Surrogate-model predictions

We ran surrogate r²SCAN+rVV10 on MgSiAs2(100) (I-42d) on a MgBe2N2(0001) (P-3m1) substrate and found that its work of separation is 0.8 J/m².
When SbI3(01-12) (R-3) on a Na2S5(011) (Pnma) substrate is calculated with surrogate r²SCAN+rVV10, the work of separation is 0.34 J/m².
When Gd3BiO3(100) (C2/m) on a ZrOS(110) (P2_13) substrate is calculated with surrogate r²SCAN+rVV10, the work of separation is 1.65 J/m².
We ran surrogate r²SCAN+rVV10 on HoHg(111) (Pm-3m) on a HfB2(10-11) (P6/mmm) substrate and found that its work of separation is 2.79 J/m².